Estimates from a network trained on simulations for real and hypothetical materials:

Calculations on Mg4SnC [R-3m, #166] with ML-r2SCAN yield an electron density of states mass of 0.5 m_e.
With ML-r2SCAN, we obtain for CaCd3Cu7Rh14S32 [P1] (at 300 K) a frequency below which heat is carried (50%) of 43 cm-1.
Calculations on Ni2Te20As2P3Pd3 [P2/m, #10] with ML-r2SCAN+rVV10 yield a rms Fermi velocity of 3.7 ×10⁵ m/s.
Calculations on AgCuP2S6 [Ama2, #40] with ML-r2SCAN yield a highest phonon frequency of 612 cm-1.
Calculations on HfCoIrGa [F-43m] with ML-r2SCAN yield a zero point energy of 29 meV/atom.
With ML-r2SCAN+U, we obtain for Sr6MnSb2O12 [I4/mmm] a distance to the next conduction band of its spin of 1.2 eV.
Calculations on TlIn2F7 [C2/m, #12] with ML-r2SCAN+rVV10 yield a vibrational free energy (600 K) of -124 meV/atom.
Calculations on the (011) surface of Hf2N2O [Immm, #71] with ML-r2SCAN yield a predicted gap at face of 2.5 eV.
With ML-r2SCAN, we obtain for La2MnCo2 [Immm] a resistivity times mean free path along best axis of 17 ×10⁻¹⁶ Ω m².
Calculations on Sc6CoSb2 [P-62m, #189] with ML-r2SCAN yield a permittivity at 633 nm (ε2) of 13.
With ML-r2SCAN, we obtain for Zr3Cu4Zn4 [Immm, #71] a daylight through a 10 nm film of 26 %.
Calculations on Mg9Nb6Cr2Fe4Rh9 [P6_3/mmc, #194] with ML-r2SCAN yield a Poisson ratio of 0.31.